{"formula": "glassy SnInZnHfOx (Sn:In:Zn:Hf = 60:19:14:7)", "xc": "ML-r²SCAN", "remark": "a learned potential made the glass", "static relative permittivity": 15}
{"formula": "YAl3N4", "sg": "Cm", "case": "Rh on Y's site", "xc": "an ML model of the study of a defect (r2SCAN, against HSE06's band edges)", "remark": "further charges may be stable", "ΔEf of the defect at midgap under optimal growth conditions for its formation [eV]": 1.4}
{"formula": "WMoO6", "sg": "P21/c", "case": "(001) surface", "xc": "ML-r2SCAN+U", "valence band maximum below the vacuum level [eV]": 8.1}
{"formula": "LaTa₆", "sg": "Cmcm", "xc": "ML-r2SCAN+rVV10", "predicted bandgap energy [eV]": 0.0}
{"formula": "C₁₉H₁₆N₂O₄(11-20) surface", "sg": "R-3", "case": "from the bulk band edges", "xc": "ML-HSE", "valence band maximum below the vacuum level [eV]": 5.9}
{"formula": "ZnP₂", "sg": "Pna2₁", "xc": "ML-r²SCAN", "bulk modulus K [GPa]": 76}
{"formula": "ThC₃O₈(101) surface", "sg": "I-4m2", "case": "from the bulk band edges", "xc": "ML-HSE", "valence band maximum below the vacuum level [eV]": 9.0}
{"formula": "CaTiO₃/La₀.₅Y₀.₅ScO₃ heterostructure, (001) orientation, at the in-plane lattice constant of KNbO₃", "xc": "an ML model of a dielectric-dependent hybrid + SOC", "remark": "this method failed a lab check", "CBO (La₀.₅Y₀.₅ScO₃ relative to CaTiO₃) [eV]": 2.5}
{"formula": "amorphous Si80Sr13B7 oxynitride with 59% N", "xc": "ML-r2SCAN with HSE06's shift", "remark": "a learned potential made the glass; this method failed a lab check", "predicted Tauc band gap [eV]": 4.8}
{"formula": "YPt₃Fe₆Au₃(001) surface", "sg": "Imm2", "xc": "ML-r²SCAN", "H adsorption energy (r2SCAN) [eV]": -0.5}
{"formula": "LiMgRhO3", "sg": "R3m", "case": "(02-21) surface", "xc": "ML-r²SCAN", "valence band maximum below the vacuum level [eV]": 4.0}
{"formula": "CsK₂Ho(PO₄)₂", "sg": "P-3m1", "case": "Ca dopant on a Cs site, growth conditions most conducive to defect formation", "xc": "ML-r2SCAN with HSE06 band edges", "remark": "further charges may be stable", "defect formation energy at mid-gap [eV]": 1.2}